## Fm-3m ZrO2(110) on R-3c LaAlO3(01-12)
ML-r²SCAN+rVV10 results
remark: this method failed a lab check
work of separation: 2.1 J/m²

## BaHf(AlO₃)₂ [R-3c], Gd on the Al site
ML-DFT-HSE06 results
remark: further charges may be stable; 4f levels left out
transition level above valence band (+1/0): 0.9 eV

## Sm2Ti2O5S2 [I4/mmm], Ni on Ti's site
ML-DFT-HSE06 results
remark: further charges may be stable; 4f levels left out
transition level above valence band (0/-1): 0.0 eV

## In0.9375Al0.0625As0.5625P0.4375/InAs0.75P0.25 on InP(110)
ML-HSE06 + spin-orbit coupling results
remark: this method failed a lab check
electron barrier from the first layer into the second: -0.2 eV

## SrZnSbF [P4/nmm], Sb-on-F antisite
ML-DFT-HSE06 results
remark: further charges may be stable
transition level above valence band (+1/0): 0.3 eV

## FeCoAl₄ [C2/m]
ML-DFT-r2SCAN results
plasma frequency: 2.7 eV

## Tb₃CuSnS₇ [P6₃], Mg on the Tb site
ML-r²SCAN with HSE06 band edges results
remark: further charges may be stable; 4f levels left out
transition level above valence band (0/-1): 0.6 eV

## In₀.₂₅Al₀.₅₆₂₅Ga₀.₁₈₇₅As/AlAs₀.₁₂₅Sb₀.₈₇₅ grown on InAs₀.₁₈₇₅P₀.₈₁₂₅(001)
ML-HSE06 + spin-orbit coupling results
remark: this method failed a lab check
hole barrier from the first layer into the second: -0.5 eV

## (110) Er₂Ni₂₁B₆ surface [Fm-3m]
ML-DFT-r2SCAN results
surface energy: 2.4 J/m2

## amorphous SiO2/HfO2 with an oxide layer of Ti, at 3.6×10¹⁴ cations/cm²
ML-DFT-r2SCAN results
remark: a learned potential made the glass; this method failed a lab check; the HfO2 is largely crystalline
threshold shift: -0.09 V

## Ba₂HgSb₂ [Cmc2₁], C on the Sb site
ML-DFT-HSE06 results
remark: further charges may be stable
transition level above valence band (0/-1): 0.3 eV

## Ba₆BiSe₂I₃ [C2/m]
ML-r²SCAN+rVV10 results
plasma frequency: 2.8 eV

## Si₃₈C₇N₅₅ glass (at.%, 2.391 g/cm3)
ML-r²SCAN+rVV10 results
remark: a learned potential made the glass
formation energy: -0.9 eV/atom

## Ni₃Mo electrode on a-Al₂O₃, with 4.5 interfacial O atoms per nm²
ML-DFT-r2SCAN results
remark: a learned potential made the glass
unrelaxed work of separation: 2.1 J/m²

## (100) Pd₂AuAl surface [Pna2₁]
ML-DFT-r2SCAN results
surface energy: 1.4 J/m2

## ZnSb₂O₃Br₂ [P-1]
ML-DFT-HSE06 results
estimated band gap: 3.8 eV